Properties predicted by machine learning for known or invented materials

crystal; functional; remark; static dielectric constant
a-Al27.4Sr15.9B4.8O27N24.9; ML-r2SCAN meta-GGA; a learned potential made the glass; 11.0